Crystal  Functional  Remark  Interfacial work of separation [J/m2]
In (101) coating on YAlO3 (001)  ML-r²SCAN+rVV10  this method failed a lab check  0.73